Surrogate-model predictions

Within ML-HSE06, a complex of oxygen at a zirconium site and silicon replacing an oxygen atom in monoclinic ZrO2 (remark: shallow levels aren't counted) is found to have a ε(+2/+1) − E_V of 3.24 eV. A single Zn atom replacing Si in the first coordination shell of H at an interstitial site in 4H-SiC was studied in surrogate HSE06 (remark: shallow levels aren't counted), where its thermodynamic charge transition level (0/-1) from the valence band equals 0.41 eV. The first-neighbour pair formed by the Nb-on-Ga substitution and one F atom in an interstitial position in zinc-blende GaAs was studied in estimated HSE06 (remark: shallow levels aren't counted), where its location of ε(+1/0) above the valence band edge equals 0.73 eV. The nearest-neighbour pair of In substituting for C and interstitial F in diamond was studied in ML-predicted HSE06 (remark: shallow levels aren't counted), where its ε(0/-1) − E_V equals 1.94 eV. Within surrogate HSE06, a V_Al vacancy beside As substituting for N in wurtzite AlN (space group P63mc) (remark: shallow levels aren't counted) is found to have a transition level for +4/+3 relative to the VBM of 0.33 eV. The F_i defect with substitutional Li on the Si site as its nearest neighbour in α-quartz SiO2 (space group P3221) was studied in ML-estimated HSE06 (remark: shallow levels aren't counted), where its location of ε(+2/+1) above the valence band edge equals 0.5 eV. Within estimated HSE06, Sc at a site normally held by Si immediately neighbouring interstitial Mn in β-Si3N4 (remark: shallow levels aren't counted) is found to have a +2/+1 level relative to the VBM of 0.82 eV. Within ML-HSE06, Lu occupying one Hf site immediately neighbouring the Hf vacancy in m-HfO2 (remark: shallow levels aren't counted) is found to have a (-1/-3) level measured from the valence band maximum of 2.18 eV. The V_O-Mn_i pair in alpha-Al2O3 (space group R-3c) was studied in estimated HSE06 (remark: shallow levels aren't counted), where its transition level above valence band (+4/+3) equals 2.08 eV. A Cu atom at an interstitial site beside substitutional Si on the O sublattice in hexagonal La2O3 was studied in ML-estimated HSE06 (remark: shallow levels aren't counted), where its transition level above valence band (0/-1) equals 3.45 eV. Sulfur at a germanium site paired with tellurium substituting for germanium in germanium was studied in ML-predicted HSE06 (remark: shallow levels aren't counted), where its thermodynamic +2/0 level above the valence band equals 0.65 eV. The nearest-neighbour configuration of a single N atom replacing Si and Si at an interstitial site in diamond cubic Si (space group Fd-3m) was studied in ML-HSE06 (remark: shallow levels aren't counted), where its (+1/-1) level measured from the valence band maximum equals 0.66 eV. Substitutional Cu on the Mg sublattice paired with Sc at a Mg site in MgO (space group Fm-3m) was studied in ML-estimated HSE06 (remark: shallow levels aren't counted), where its transition level above valence band (0/-1) equals 6.53 eV. The first-neighbour pair formed by the Fe_Zr substitutional defect and Be at a site normally held by Zr in HfZrO4 (space group Pc) (an ordered alloy) was studied in ML-HSE06 (remark: shallow levels aren't counted), where its -4/-5 level relative to the VBM equals 5.47 eV. Li on Ga's site next to a vacancy of Ga in β-Ga2O3 was studied in ML-HSE06 (remark: shallow levels aren't counted), where its transition level above valence band (-4/-5) equals 3.01 eV. The nearest-neighbour pair of an extra Li atom between lattice sites and interstitial Ni in cubic CaF2 was studied in surrogate HSE06 (remark: shallow levels aren't counted), where its thermodynamic +3/+2 level above the valence band equals 3.06 eV.